Rough figures, taken from calculations and perturbed at random

approximate HSE06 run on wurtzite AlN (P63mc), B-on-Al substitution with a vacant Al site as its nearest neighbour (remark: B_Al–v_Al can rearrange into a lower defect) finished: CBM-referenced depth of ε(0/-1) = 3.53 eV
approximate HSE06 run on monoclinic HfO2 (P21/c), interstitial H next to interstitial N (remark: H_i–N_i(-2) can rearrange into a lower defect; the host may rearrange around H_i–N_i(-2); the host may rearrange around H_i–N_i(-4); H_i–N_i(-4) may not be converged; H_i–N_i can rearrange into a lower defect) finished: distance of the -2/-4 level below the conduction band = 0.56 eV
approximate HSE06 run on InGaZnO4 (P2/m), Al occupying one Ga site and a vacancy on the Ga sublattice side by side, an ordered alloy (remark: Al_Ga–v_Ga can rearrange into a lower defect) finished: ε(-2/-3) measured down from the conduction band edge = 0.99 eV